Learned estimates of DFT results for materials that may not exist (not simulated directly):

Formula & Space group & Theory & low-frequency dielectric constant \\
\hline
Ca2Zn4Cr2B4O17 & P-1 & ML-r²SCAN & 14 \\